Surrogate-model predictions

We ran ML-estimated HSE06 on the nearest-neighbour pair of a single As atom replacing Si and Pt substituting for Si in 4H-SiC and found that its charge-neutral pair binding energy is 2.17 eV.

We ran estimated HSE06 on the -3 state of As(Zr) diffusing via V(Zr) in monoclinic ZrO2 and found that its migration barrier is 3.95 eV.